Machine-learned estimates follow: all values approximate what the named method would give, and none is a calculation or measurement. Some random noise has been added.

The surrogate hybrid DFT (HSE06) data give the pairing energy (positive if bound) for neutral defects for the Fe-O pair (Fe(Si)–O(i)) in silicon as about 0.5 eV.
System: a single SnBeV defect in elemental silicon-I; functional: surrogate hybrid DFT (HSE06); overall cluster binding energy (all species neutral, positive when more stable than the fully separated parts): 3.2 eV.
The binding energy (positive if they attract) (between neutral defects) obtained with surrogate hybrid DFT (HSE06) for interstitial Cu next to interstitial Li in diamond cubic Si (Fd-3m) is 0.5 eV.
Based on surrogate hybrid DFT (HSE06), the binding energy Eb (isolated defects minus complex) for neutral defects for a defect pair of an O-for-Si substitution and a Pd interstitial in zinc-blende Si₀.₅Ge₀.₅ (long-range-ordered alloy) is estimated at 1.5 eV.
Going by surrogate hybrid DFT (HSE06), the E_bind (positive = bound) for neutral defects for a substitutional Mn impurity at the Ge site complexed with a substitutional S impurity at the Si site in zinc-blende Si₀.₅Ge₀.₅ (chemically ordered alloy) should be 2.3 eV.
For a substitutional beryllium impurity at the silicon site paired with a lithium interstitial (Be_Si–Li_i) in zinc-blende GeSi (ordered arrangement of the alloy atoms), the surrogate hybrid DFT (HSE06) E_bind (> 0 is attractive) for neutral pair from neutral constituents is 1.8 eV.
The binding energy (positive if they attract) (between neutral defects) that surrogate hybrid DFT (HSE06) assigns to a pair made of a Li interstitial and a Ti interstitial in germanium (Ge) is 0.99 eV.
The association energy (neutral defects, positive = bound) that surrogate hybrid DFT (HSE06) assigns to substitutional zirconium paired with substitutional lithium (ZrSi–LiSi) in diamond cubic silicon is 2.7 eV.
The surrogate hybrid DFT (HSE06) functional places the pairing energy (energy cost of separating the pair) for neutral defects for a S–B defect pair (Sᵢ–B_Ge) in zinc-blende Si₀.₅Ge₀.₅ (chemically ordered alloy) at 0.9 eV.
The short answer is that the surrogate hybrid DFT (HSE06) interstitial trapping energy (energy before capture minus energy after, neutral charge states throughout) for the complex formed when the Al interstitial joins the vacancy-centred P3V cluster in diamond cubic silicon (Fd-3m) is 4.6 eV.
